| Compound | Space group | Method | Binding energy of the electron polaron [meV] |
|---|---|---|---|
| KNdP4O12 | C2221 | ML-DFT-r2SCAN | 175 |
| Mo<sub>3</sub>Hg<sub>2</sub>S<sub>2</sub>O<sub>6</sub> | R32, no. 155 | ML-r2SCAN+U | 45 |
| Sc4O4(OH)2S | R-3m | ML-DFT-r2SCAN | 238 |
| PtHgTeO<sub>6</sub> | P312, no. 149 | ML-DFT-r2SCAN | 41 |